Estimates from a network trained on simulations for materials that may not exist (not calculations).

ML-HSE06+SOC run on In0.5Al0.1875Ga0.3125As/InAs0.4375P0.5625 on In0.9375Ga0.0625P(001) (remark: this method failed a lab check) finished: conduction band discontinuity ΔEc (positive if higher in the second layer) = -0.1 eV
ML-HSE06+SOC run on Ga0.9375In0.0625As–In0.3125Ga0.6875As0.6875P0.3125 heterointerface (substrate: GaAs(001)) (remark: this method failed a lab check) finished: conduction band discontinuity ΔEc (positive if higher in the second layer) = 0.0 eV
ML-HSE06+SOC run on Al0.6875Ga0.3125Sb/Al0.25Ga0.75As0.0625Sb0.9375 on GaSb(001) (remark: this method failed a lab check) finished: conduction band discontinuity ΔEc (positive if higher in the second layer) = -0.3 eV
ML-HSE06+SOC run on Mg0.125Cd0.875Te–In0.1875Al0.75Ga0.0625As0.125Sb0.875 heterointerface (substrate: Zn0.1875Mg0.8125Te(001)) (remark: this method failed a lab check) finished: conduction band discontinuity ΔEc (positive if higher in the second layer) = 0.3 eV
ML-HSE06+SOC run on Ge/GaAs0.375Sb0.625 on Ge0.9Sn0.1(110) (remark: this method failed a lab check) finished: conduction band discontinuity ΔEc (positive if higher in the second layer) = 0.3 eV
ML-HSE06+SOC run on In0.8125Ga0.1875As0.3125P0.6875–Ga0.625In0.375P heterointerface (substrate: ZnSe(001)) (remark: this method failed a lab check) finished: conduction band discontinuity ΔEc (positive if higher in the second layer) = 0.5 eV
ML-HSE06+SOC run on CdTe0.25S0.75–AlSb0.8125As0.1875 heterointerface (substrate: InP(001)) (remark: this method failed a lab check) finished: conduction band discontinuity ΔEc (positive if higher in the second layer) = 1.0 eV
ML-HSE06+SOC run on In0.25Al0.1875Ga0.5625As/In0.4375Al0.5625As on In0.5Al0.5As(001) (remark: this method failed a lab check) finished: conduction band discontinuity ΔEc (positive if higher in the second layer) = 0.3 eV
ML-HSE06+SOC run on In0.4375Al0.5625As0.5625P0.4375–In0.875Ga0.125As0.875P0.125 heterointerface (substrate: InP(001)) (remark: this method failed a lab check) finished: conduction band discontinuity ΔEc (positive if higher in the second layer) = -0.9 eV
ML-HSE06+SOC run on Al0.0625Ga0.9375Sb/Al0.8125Ga0.1875As0.4375Sb0.5625 on GaSb(001) (remark: this method failed a lab check) finished: conduction band discontinuity ΔEc (positive if higher in the second layer) = 0.2 eV
ML-HSE06+SOC run on Ga0.6875Al0.3125As–AlP0.875As0.125 heterointerface (substrate: GaP(001)) (remark: this method failed a lab check) finished: conduction band discontinuity ΔEc (positive if higher in the second layer) = -0.5 eV
ML-HSE06+SOC run on GaAs0.9375P0.0625/In0.3125Al0.6875As0.8125P0.1875 on Ge(110) (remark: this method failed a lab check) finished: conduction band discontinuity ΔEc (positive if higher in the second layer) = 0.1 eV
ML-HSE06+SOC run on In0.625Al0.375As0.3125P0.6875/In0.875Ga0.125As0.4375P0.5625 on GaSb(001) (remark: this method failed a lab check) finished: conduction band discontinuity ΔEc (positive if higher in the second layer) = -0.5 eV
ML-HSE06+SOC run on Al0.5In0.5As–Cd0.8125Hg0.1875S heterointerface (substrate: InP(001)) (remark: this method failed a lab check) finished: conduction band discontinuity ΔEc (positive if higher in the second layer) = -0.7 eV
ML-HSE06+SOC run on Ga0.125In0.875As–Al0.4375In0.5625As heterointerface (substrate: InP(001)) (remark: this method failed a lab check) finished: conduction band discontinuity ΔEc (positive if higher in the second layer) = 0.6 eV
ML-HSE06+SOC run on GaSb–AlSb0.8125As0.1875 heterointerface (substrate: InP(110)) (remark: this method failed a lab check) finished: conduction band discontinuity ΔEc (positive if higher in the second layer) = 0.0 eV